Predictions of a model fitted to DFT for real and hypothetical materials (not simulated directly)

1. Pmmn Ag3Sn(100) on P-3m1 Ge2Sb2Te5(0001): ML-r2SCAN+rVV10 (remark: this method failed a lab check) interface separation energy 0.54 J m⁻²
2. F-43m ZnTe(110)/P-42₁m AgYTe₂(100), lattice match 3: ML-r2SCAN+rVV10 (remark: this method failed a lab check) interface separation energy 0.44 J m⁻²
3. Fd-3m La₂Hf₂O₇(110)/Cmc2₁ K₂S₃(010): ML-r2SCAN+rVV10 (remark: this method failed a lab check) interface separation energy 0.55 J m⁻²
4. P-3m1 NiTe₂(0001)/Cc Ga₂Se₃(010): ML-r2SCAN+rVV10 (remark: this method failed a lab check) interface separation energy 0.32 J m⁻²
5. I4/mcm CoSn₂(100)/C2/c CaGa₄O₇(110): ML-r2SCAN+rVV10 (remark: this method failed a lab check) interface separation energy 1.10 J m⁻²
6. Fm-3m Cu(100)/Pm-3m ScF₃(100): ML-r2SCAN+rVV10 (remark: this method failed a lab check) interface separation energy 0.37 J m⁻²
7. P6₃/mmc MoS₂(0001)/R-3m Ti₅Al₂C₃(0001): ML-r2SCAN+rVV10 (remark: this method failed a lab check) interface separation energy 2.47 J m⁻²
8. Pna21 LiB3O5(100) on 4H SiC(11-20): ML-r2SCAN+rVV10 (remark: this method failed a lab check) interface separation energy 1.53 J m⁻²
9. Immm CsO(011)/Fd-3m Si(100): ML-r2SCAN+rVV10 (remark: this method failed a lab check) interface separation energy 0.47 J m⁻²
10. I4/mmm Na2HgO2(110) on R-3m B6P(01-12): ML-r2SCAN+rVV10 (remark: this method failed a lab check) interface separation energy 2.59 J m⁻²
11. Pnma Co₂Si(100)/Fm-3m SnTe(110): ML-r2SCAN+rVV10 (remark: this method failed a lab check) interface separation energy 2.64 J m⁻²
12. Fm-3m LiH(100) on Fm-3m GeTe(100): ML-r2SCAN+rVV10 (remark: this method failed a lab check) interface separation energy 0.34 J m⁻²
13. I4/mmm In(001) on P63/mmc MoSe2(0001): ML-r2SCAN+rVV10 (remark: this method failed a lab check) interface separation energy 0.41 J m⁻²
14. I4/mcm Ta2Ni(211) on F-43m YPtSb(110): ML-r2SCAN+rVV10 (remark: this method failed a lab check) interface separation energy 3.09 J m⁻²
15. P2₁/m V₂O₅(001)/P6₃/mmc MoTe₂(0001), lattice match 2: ML-r2SCAN+rVV10 (remark: this method failed a lab check) interface separation energy 0.36 J m⁻²
16. P6₃/mmc Hf(0001)/R-3m LiRhO₂(0001): ML-r2SCAN+rVV10 (remark: this method failed a lab check) interface separation energy 1.98 J m⁻²
17. F-43m CdSe(110)/P-6m2 NbN(10-11): ML-r2SCAN+rVV10 (remark: this method failed a lab check) interface separation energy 2.22 J m⁻²
18. Fm-3m CaS(100) on Fm-3m YSe(100): ML-r2SCAN+rVV10 (remark: this method failed a lab check) interface separation energy 0.76 J m⁻²
19. Im-3m Li(111)/P6₃/mmc BN(0001): ML-r2SCAN+rVV10 (remark: this method failed a lab check) interface separation energy 0.22 J m⁻²
20. P-3m1 SnSe2(0001) on Fm-3m Rb2PtCl6(100): ML-r2SCAN+rVV10 (remark: this method failed a lab check) interface separation energy 0.16 J m⁻²
21. Fm-3m ScS(100)/F-43m GaSb(100): ML-r2SCAN+rVV10 (remark: this method failed a lab check) interface separation energy 0.87 J m⁻²
22. Pm-3m CoAl(100)/C2/c Bi₂Se₃O₁₀(110): ML-r2SCAN+rVV10 (remark: this method failed a lab check) interface separation energy 2.91 J m⁻²
23. P-3m1 CaCd₂P₂(0001)/R-3m Ba₃As₂O₈(0001): ML-r2SCAN+rVV10 (remark: this method failed a lab check) interface separation energy 0.54 J m⁻²
24. Im-3m Fe(110)/P4₂/mnm IrO₂(100): ML-r2SCAN+rVV10 (remark: this method failed a lab check) interface separation energy 4.26 J m⁻²